ML estimates for possibly hypothetical materials (not first-principles results)

Crystal	Symmetry	System	Method	Remark	Result
tetragonal N3Nb4	#139	(100) surface	ML-RPBE	-	O adsorption energy (RPBE) -1.48 eV
rhombohedral O6PtSr3Zn	#167	-	ML-HSE	-	electronic contribution to the dielectric constant 4.07
amorphous In42Hf24Sn23Al11 oxide	-	-	ML-r²SCAN	a learned potential made the glass	total dielectric constant (electronic + ionic) 15.8
LaGaO3 (120) with a Cd (0001) overlayer	-	-	ML-r2SCAN+rVV10 with HSE06 band edges	-	Schottky barrier height for electrons 2.04 eV
CaO (110) with an Al (111) overlayer	-	-	ML-r2SCAN+rVV10 with HSE06 band edges	-	Schottky barrier height for electrons 1.26 eV
TiSi on AlP(110)	-	-	ML-r²SCAN	-	interface energy E_int 1.04 J/m2
monoclinic C2F4P	#12	-	ML-r2SCAN+U+rVV10	-	hole effective mass 2.92 m_e
a-Si19.6La14.3Zr1.8O64.3	-	-	ML-r2SCAN+rVV10	a learned potential made the glass	density (d) 4.35 g cm⁻³